Estimated by a model fitted to DFT

α-quartz GeO2 (P3121), Zr on Ge's site next to interstitial Cu; ML-HSE; pair binding energy (energy cost of separating the pair) for neutral pair from neutral constituents: 0.47 eV
2H-tungsten(IV) selenide, K_i-Al_W associate; ML-predicted HSE; pair binding energy (energy cost of separating the pair) for (Al_W–K_i)^0 formed from Al_W^1- + K_i^1+: 0.58 eV
zirconium(IV) silicate (I4_1/amd), K_i-La_Zr associate; estimated HSE; pair binding energy (energy cost of separating the pair) for (La_Zr–K_i)^1+ formed from La_Zr^0 + K_i^1+: 0.25 eV
zinc blende indium monophosphide (F-43m), Ti_In-C_P associate; ML-predicted HSE; pair binding energy (energy cost of separating the pair) for neutral pair from neutral constituents: 1.44 eV
wurtzite GaN (P63mc), As on Ga's site next to Be on Ga's site; ML-estimated HSE; pair binding energy (energy cost of separating the pair) for p-type limit, EF = Ev: 0.63 eV
o-hafnium(IV) oxide (Pca2_1), Y_Hf-Lu_Hf associate; ML-estimated HSE; pair binding energy (energy cost of separating the pair) for neutral pair from neutral constituents: 0.72 eV
zinc blende boron monoarsenide, V_B-W_B associate; ML-estimated HSE; pair binding energy (energy cost of separating the pair) for (W_B–V_B)^0 formed from W_B^1+ + V_B^1-: 2.44 eV
carbon (Fd-3m), Sb_C-N_C associate; ML-predicted HSE; pair binding energy (energy cost of separating the pair) for p-type limit, EF = Ev: -0.23 eV
diamond cubic elemental silicon, complex of vanadium at an interstitial site and sulfur on a lattice site; estimated HSE; pair binding energy (energy cost of separating the pair) for (S_Si–vanadium_i)^2+ formed from S_Si^1+ + vanadium_i^1+: 0.74 eV
indium gallium zinc oxide (P2/m), Ti_In-Si_O associate, an ordered alloy; ML-estimated HSE; pair binding energy (energy cost of separating the pair) for (Si_O–Ti_In)^0 formed from Si_O^1- + Ti_In^1+: 0.76 eV
bixbyite diindium trioxide, In_i-Si_In associate; ML-estimated HSE; pair binding energy (energy cost of separating the pair) for (Si_In–In_i)^2+ formed from Si_In^1+ + In_i^1+: 1.3 eV
zinc blende ZnSe, W_Zn-Al_Zn associate; ML-HSE; pair binding energy (energy cost of separating the pair) for (Al_Zn–W_Zn)^1+ formed from Al_Zn^1+ + W_Zn^0: 0.15 eV
corundum (aluminum(III) oxide), O_i-Cr_i associate; ML-HSE; pair binding energy (energy cost of separating the pair) for neutral pair from neutral constituents: 3.17 eV
alpha-quartz silicon(IV) oxide (P3_221), H_i-Sr_Si associate; estimated HSE; pair binding energy (energy cost of separating the pair) for (Sr_Si–H_i)^1- formed from Sr_Si^2- + H_i^1+: 3.8 eV
4H-SiC (P63mc), interstitial Co next to interstitial Fe; ML-estimated HSE; pair binding energy (energy cost of separating the pair) for p-type limit, EF = Ev: -0.87 eV
α-tin(II) oxide (P4/nmm), Y_Sn-Ta_Sn associate; estimated HSE; pair binding energy (energy cost of separating the pair) for neutral pair from neutral constituents: -0.16 eV